Learned estimates of DFT results for possibly hypothetical materials (not first-principles results)

- MoN (101̄0) [P6₃mc] on top of InGaAs₂ (100) [P4̄m2] [zincblende (110)], lattice match 4: ML-r²SCAN+rVV10 (remark: this method failed a lab check) work of separation 1.56 J/m2
- Cmcm NaAlF4(010) on R-3m KLuS2(10-14): ML-r²SCAN+rVV10 (remark: this method failed a lab check) work of separation 0.39 J/m2
- MoS₂ (0001) [P6₃/mmc] on top of LiH (100) [Fm3̄m]: ML-r²SCAN+rVV10 (remark: this method failed a lab check) work of separation 0.32 J/m2
- LaPb₃ (110) [Pm3̄m] on top of TaN (101̄1) [P6̄2m]: ML-r²SCAN+rVV10 (remark: this method failed a lab check) work of separation 1.80 J/m2
- Fm-3m CaSe(100) on I-43d Sc4C3(100): ML-r²SCAN+rVV10 (remark: this method failed a lab check) work of separation 1.05 J/m2
- Ti₂AlN (0001) [P6₃/mmc] on top of AlSb (110) [F4̄3m]: ML-r²SCAN+rVV10 (remark: this method failed a lab check) work of separation 2.73 J/m2
- Pm-3m ZrRu(111) on P63/mmc MoSe2(0001): ML-r²SCAN+rVV10 (remark: this method failed a lab check) work of separation 1.52 J/m2
- YPd₃ (100) [Pm3̄m] on top of Pt (111) [Fm3̄m]: ML-r²SCAN+rVV10 (remark: this method failed a lab check) work of separation 4.03 J/m2
- Mo (110) [Im3̄m] on top of MnIr (110) [P4/mmm]: ML-r²SCAN+rVV10 (remark: this method failed a lab check) work of separation 5.38 J/m2
- Zr₅Al₃C (101̄0) [P6₃/mcm] on top of InSb (100) [F4̄3m], lattice match 2: ML-r²SCAN+rVV10 (remark: this method failed a lab check) work of separation 2.07 J/m2
- YSe (100) [Fm3̄m] on top of Zn₃P₂ (101) [P4₂/nmc]: ML-r²SCAN+rVV10 (remark: this method failed a lab check) work of separation 1.08 J/m2
- PrB₆ (111) [Pm3̄m] on top of K₃P (0001) [P6₃/mmc]: ML-r²SCAN+rVV10 (remark: this method failed a lab check) work of separation 0.49 J/m2